{"compound": "Al3Ga9Te4Pb8", "space_group": "R-3m, No. 166", "method": "ML-DFT-r2SCAN", "ΔE_f [eV per atom]": -0.1}
{"compound": "La8Os5Ta", "space_group": "I-4, No. 82", "method": "ML-DFT-r2SCAN", "ΔE_f [eV per atom]": -0.1}
{"compound": "Ni3CuAl2", "space_group": "Cmmm, No. 65", "method": "ML-DFT-r2SCAN", "ΔE_f [eV per atom]": -0.5}
{"compound": "Y2In2Sb3Pt", "space_group": "P6_3/mmc, No. 194", "method": "ML-DFT-r2SCAN", "ΔE_f [eV per atom]": -0.8}
{"compound": "C7H7MgNO6", "space_group": "C2/c, No. 15", "method": "ML-r2SCAN+rVV10", "ΔE_f [eV per atom]": -0.8}
{"compound": "C9H14N3O10S3Bi", "space_group": "P-1", "method": "ML-r2SCAN+rVV10", "ΔE_f [eV per atom]": -0.6}
{"compound": "Dy2Cu3Sb3", "space_group": "P4mm, No. 99", "method": "ML-r2SCAN+rVV10", "ΔE_f [eV per atom]": -0.6}
{"compound": "Ca6Mg3In", "space_group": "P21/m", "method": "ML-DFT-r2SCAN", "ΔE_f [eV per atom]": -0.1}